Surrogate-model predictions

o-hafnia (Pca2$_1$, no. 29), tin incorporated on the hafnium sublattice neighboring sulfur incorporated on the oxygen sublattice ($\mathrm{Sn_{Hf}}$–$\mathrm{S_{O}}$); ML-HSE06 hybrid DFT (remark: shallow levels aren't counted); (2-/3-) CTL above the VBM: 5.9 eV
Si2N2O (Cmc21), Ga migration by the interstitial mechanism, orthorhombic, charge -1; ML-estimated HSE06 hybrid DFT; migration barrier: 0.75 eV
alpha-aluminum oxide (R-3c, no. 167), yttrium incorporated on the aluminum sublattice neighboring lithium incorporated on the aluminum sublattice ($\mathrm{Y_{Al}}$–$\mathrm{Li_{Al}}$); ML-predicted HSE06 hybrid DFT; complex binding energy (($\mathrm{Li_{Al}}$-$\mathrm{Y_{Al}}$)[2+] from $\mathrm{Li_{Al}}$[+] + $\mathrm{Y_{Al}}$[+], positive if bound): 0.67 eV
tetragonal zirconium dioxide (P4$_2$/nmc, no. 137), diffusion of the $\mathrm{I_{O}}$-$\mathrm{V_{O}}$ complex, +1 charge state; ML-r2SCAN meta-GGA; migration barrier: 2.9 eV
cubic indium(III) oxide, zirconium incorporated on the indium sublattice neighboring silver incorporated on the indium sublattice ($\mathrm{Zr_{In}}$–$\mathrm{Ag_{In}}$); surrogate HSE06 hybrid DFT (remark: shallow levels aren't counted); (2+/+) CTL above the VBM: 0.21 eV
4H-silicon carbide, platinum incorporated on the silicon sublattice neighboring fluorine incorporated on the silicon sublattice ($\mathrm{Pt_{Si}}$–$\mathrm{F_{Si}}$); surrogate HSE06 hybrid DFT; complex binding energy (($\mathrm{F_{Si}}$-$\mathrm{Pt_{Si}}$)[3-] from $\mathrm{F_{Si}}$[-] + $\mathrm{Pt_{Si}}$[2-], positive if bound): 1.03 eV
zinc-blende Si$_{0.5}$Ge$_{0.5}$ (F-43m, no. 216), interstitial germanium neighboring phosphorus incorporated on the silicon sublattice ($\mathrm{Ge_{i}}$–$\mathrm{P_{Si}}$), compositionally ordered alloy; ML-estimated HSE06 hybrid DFT; complex binding energy (($\mathrm{P_{Si}}$-$\mathrm{Ge_{i}}$)[3+] from $\mathrm{P_{Si}}$[+] + $\mathrm{Ge_{i}}$[2+], positive if bound): -0.62 eV
c-silicon, copper interstitial neighboring substitutional gold ($\mathrm{Cu_{i}}$–$\mathrm{Au_{Si}}$); ML-predicted HSE06 hybrid DFT; complex binding energy (($\mathrm{Au_{Si}}$-$\mathrm{Cu_{i}}$)[-] from $\mathrm{Au_{Si}}$[-] + $\mathrm{Cu_{i}}$[0], positive if bound): 1.16 eV
2H-molybdenum disulphide (P6$_3$/mmc, no. 194), phosphorus incorporated on the sulfur sublattice neighboring hafnium incorporated on the molybdenum sublattice ($\mathrm{P_{S}}$–$\mathrm{Hf_{Mo}}$); ML-predicted HSE06 hybrid DFT; complex binding energy (($\mathrm{Hf_{Mo}}$-$\mathrm{P_{S}}$)[-] from $\mathrm{Hf_{Mo}}$[0] + $\mathrm{P_{S}}$[-], positive if bound): 0.16 eV
MgO (Fm-3m), Ga on Mg's site next to interstitial C; ML-predicted HSE06 hybrid DFT (remark: shallow levels aren't counted); (-/2-) CTL above the VBM: 6.24 eV
zinc-blende ZnSe, copper interstitial neighboring silicon incorporated on the zinc sublattice ($\mathrm{Cu_{i}}$–$\mathrm{Si_{Zn}}$); ML-estimated HSE06 hybrid DFT (remark: shallow levels aren't counted); (3+/+) CTL above the VBM: 1.23 eV
β-gallium(III) oxide, chlorine interstitial neighboring carbon incorporated on the oxygen sublattice ($\mathrm{Cl_{i}}$–$\mathrm{C_{O}}$); surrogate HSE06 hybrid DFT; complex binding energy (Fermi level at the host's own trapped hole's level, positive if bound): -0.88 eV
wurtzite beryllia, zinc incorporated on the beryllium sublattice neighboring scandium incorporated on the beryllium sublattice ($\mathrm{Zn_{Be}}$–$\mathrm{Sc_{Be}}$); ML-predicted HSE06 hybrid DFT; complex binding energy (Fermi level at the valence band maximum, positive if bound): -0.53 eV
beta-silicon nitride, sodium interstitial neighboring aluminum incorporated on the silicon sublattice ($\mathrm{Na_{i}}$–$\mathrm{Al_{Si}}$); ML-estimated HSE06 hybrid DFT; complex binding energy (Fermi level at the valence band maximum, positive if bound): 0.17 eV
wurtzite GaN (P63mc), Al on Ga's site next to Ba on Ga's site; ML-HSE06 hybrid DFT (remark: shallow levels aren't counted); (0/-) CTL below the CBM: 2.15 eV
C (Fd-3m), As on C's site next to Pt on C's site; ML-predicted HSE06 hybrid DFT (remark: shallow levels aren't counted); (0/-) CTL below the CBM: 2.19 eV
low quartz (silicon dioxide), zinc incorporated on the silicon sublattice neighboring yttrium incorporated on the silicon sublattice ($\mathrm{Zn_{Si}}$–$\mathrm{Y_{Si}}$); surrogate HSE06 hybrid DFT (remark: shallow levels aren't counted); (+/0) CTL above the VBM: 1.11 eV
hexagonal lanthana, tungsten incorporated on the lanthanum sublattice neighboring manganese incorporated on the lanthanum sublattice ($\mathrm{W_{La}}$–$\mathrm{Mn_{La}}$); ML-estimated HSE06 hybrid DFT; complex binding energy (neutral pair from neutral constituents, positive if bound): 2.41 eV
HfZrO4 (Pc), Ga on Hf's site next to interstitial H, an ordered alloy; surrogate HSE06 hybrid DFT; complex binding energy (neutral pair from neutral constituents, positive if bound): 5.02 eV
monoclinic IGZO (P2/m, no. 10), zinc-on-oxygen antisite defect neighboring nitrogen incorporated on the oxygen sublattice ($\mathrm{Zn_{O}}$–$\mathrm{N_{O}}$), compositionally ordered alloy; surrogate HSE06 hybrid DFT; complex binding energy (($\mathrm{N_{O}}$-$\mathrm{Zn_{O}}$)[3+] from $\mathrm{N_{O}}$[0] + $\mathrm{Zn_{O}}$[3+], positive if bound): 1.83 eV
rutile SnO2 (P42/mnm), Ag on Sn's site next to Ta on Sn's site; ML-HSE06 hybrid DFT; complex binding energy (($\mathrm{Ag_{Sn}}$-$\mathrm{Ta_{Sn}}$)[0] from $\mathrm{Ag_{Sn}}$[-] + $\mathrm{Ta_{Sn}}$[+], positive if bound): 0.99 eV
α-quartz germania (P3$_1$21, no. 152), titanium incorporated on the germanium sublattice neighboring titanium incorporated on the germanium sublattice ($\mathrm{Ti_{Ge}}$–$\mathrm{Ti_{Ge}}$); ML-estimated HSE06 hybrid DFT; complex binding energy (Fermi level at the host's own trapped hole's level, positive if bound): 0.18 eV
ZB gallium(III) arsenide, titanium incorporated on the gallium sublattice neighboring carbon incorporated on the arsenic sublattice ($\mathrm{Ti_{Ga}}$–$\mathrm{C_{As}}$); ML-estimated HSE06 hybrid DFT; complex binding energy (Fermi level at the valence band maximum, positive if bound): 0.37 eV
bulk 2H-tungsten disulphide (P6$_3$/mmc, no. 194), diffusion of interstitial zirconium, +1 charge state; surrogate r2SCAN meta-GGA; migration barrier: 1.47 eV